At the ML-hybrid DFT (HSE06) level, the (001) face of Cd2O5Se (C2/m) (from the bulk band edges) shows an E_vac − E_VBM of 8.67 eV.